These calculated values have been blurred a little, so none is exact.

We consider the TaN(110)/ML WSSe (Se side down) junction, for which the approximate r2SCAN+rVV10 unrelaxed work of separation W$_{sep}$ is 0.8 J/m^2.
We report the approximate HSE (0/−) level's depth below the conduction band minimum for a hafnium-on-zirconium substitution adjacent to a missing oxygen atom (Hf$_\text{Zr}$–V$_\text{O}$) in monoclinic ZrO$_{2}$ as about 0.52 eV.
The E$_{seg}$ relative to the bulk for B_Si at the a-Ni$_{0.50}$(Si,Ge)0.50/Si$_{0.5}$Ge$_{0.5}$ contact (sample 4, plane 2, site 4, neighbors: 1 Ni, 2 Ge, 2 Si), according to approximate r2SCAN (VASP, relaxed), is about -0.01 eV.
For the Si$_{0.5}$Ge$_{0.5}$/Si(110) heterojunction with Sn on an interfacial Ge or Si site (2D concentration of 0.6×10¹⁴ atoms per cm²) (remark: the alloy is an ordered stand-in), the approximate r²SCAN band line-up shift (Si$_{0.5}$Ge$_{0.5}$ minus Si) is 0.00 eV.
Applied to P4/nmm TmOI(001) on a R-3m Ba$_{3}$Nb$_{2}$O$_{8}$(01-12) substrate (remark: 4f levels left out), approximate r2SCAN+rVV10 with HSE06 band edges gives the VBO (TmOI − Ba$_{3}$Nb$_{2}$O$_{8}$) as 0.42 eV.
With approximate r²SCAN, the lowest energy found at a separation of 5.01 Å relative to the nearest-neighbor pair (charge state 0) for C on As's site next to Si on Ga's site in CuAu-I ordered InGaAs2 (P-4m2, an ordered alloy) (remark: C_As–Si_Ga(0) can rearrange into a lower defect) is about 0.30 eV.
The metastable (+/0) level's depth below the conduction band minimum that approximate HSE assigns to a zinc-on-indium substitution adjacent to a missing phosphorus atom (Zn$_\text{In}$–V$_\text{P}$) in InP is 1.80 eV.
For a system consisting of nitrogen hopping between interstitial positions in cuprite Cu$_{2}$O (charge state +1, unpaired electrons: 2), the approximate r²SCAN 3D migration barrier is 1.3 eV.
The approximate r²SCAN result for the metastable (0/−) level relative to the valence band maximum of a tantalum-on-zirconium substitution adjacent to a missing zirconium atom (Ta$_\text{Zr}$–V$_\text{Zr}$) in m-ZrO$_{2}$ (remark: the host may rearrange around Ta_Zr–v_Zr(0)) is about 0.85 eV.
The predicted binding energy E$_{b}$ (neutral pair from neutral constituents, energy cost of separating the pair) for a fluorine-on-nitrogen substitution adjacent to a germanium-on-gallium substitution (F$_\text{N}$–Ge$_\text{Ga}$) in GaN, using approximate HSE, is 1.43 eV.
Turning to the N-on-As substitutional defect at the interface of In$_{0.5}$Al$_{0.5}$As on (001)-oriented In$_{0.5}$Ga$_{0.5}$As (2D concentration of 1.44×10¹⁴ atoms per cm²), the approximate r²SCAN dopant energy in bulk In$_{0.5}$Al$_{0.5}$As relative to bulk In$_{0.5}$Ga$_{0.5}$As amounts to about -0.58 eV.
The dopant energy in bulk In$_{0.5}$Ga$_{0.5}$As relative to bulk InP obtained with approximate r²SCAN for O substituting for As or P at the In$_{0.5}$Ga$_{0.5}$As/InP(001) interface (2D concentration of 1.43×10¹⁴ atoms per cm²) is about 0.2 eV.
Checked the approximate HSE06 + spin-orbit coupling CBO (Al$_{0.9375}$Ga$_{0.0625}$As − In$_{0.3125}$Ga$_{0.6875}$P) for the In$_{0.3125}$Ga$_{0.6875}$P/Al$_{0.9375}$Ga$_{0.0625}$As heterojunction on a (001) In$_{0.3125}$Ga$_{0.6875}$P substrate and got -0.03 eV.
